Output of a DFT surrogate for real and hypothetical materials:

Within ML-DFT-r2SCAN, hexagonal In₃Ba (P6₃/mmc) is found to have an E_coh (SOC) of 2.66 eV atom⁻¹.
Within ML-DFT-r2SCAN, hexagonal TiSr₂OF₆ (P6̄m2) is found to have a highest phonon frequency ω_max of 886 cm^-1.
Within ML-DFT-r2SCAN, orthorhombic Ga₄Ir₃RhLa₂ (Cmmm) is found to have a product of resistivity and electron mean free path along the most favourable axis of 14.6 ×10⁻¹⁶ Ω m².
Nb2Co5Ir (Amm2) was studied in ML-DFT-r2SCAN (remark: probably metallic, and in good metals electrons carry most of the heat), where its κ_min equals 1.22 W/m-K.
Within ML-r2SCAN shifted to the HSE06 gap, rhombohedral GeSc₂As₂O₇ (R32) is found to have a refractive index along the c axis at 589 nm of 1.92.
Within ML-r2SCAN + SOC, triclinic Ge₁₄Rb₁₉NO₄ (P1̄) is found to have a linear-in-k valence-band spin-splitting parameter of 0.0000 eV Å.
Al0.3125Ga0.6875P0.75Sb0.25/MgS on MgS(001) was studied in ML-HSE06 + SOC, where its predicted energy gap of MgS equals 4.60 eV.
Within ML-DFT-r2SCAN, triclinic In₂BaSeS₃ (P1) is found to have a DOS effective mass m*_DOS (holes) of 2.17 mₑ.